Surrogate-model predictions

Formula	Functional	Remark	Ideal work of separation [J/m2]
trigonal TiS$_{2}$(0001) covered by orthorhombic CuSe$_{2}$(010)	ML-r2SCAN+rVV10	this method failed a lab check: work of separation	0.32
Fe(110)/anti-CdI2-structured Nb$_{2}$C(01−12) interface	ML-r2SCAN+rVV10	this method has passed no lab check, and failed one on pairs that react	3.74
tetragonal Ag$_{2}$ZnSnS$_{4}$(001) covered by tetragonal Zr$_{5}$Te$_{4}$(110)	ML-r2SCAN+rVV10	this method failed a lab check: work of separation	0.8
orthorhombic Rh$_{2}$S$_{3}$(100) covered by tetragonal AlInAs$_{2}$(001) [zincblende (100)]	ML-r2SCAN+rVV10	-	1.27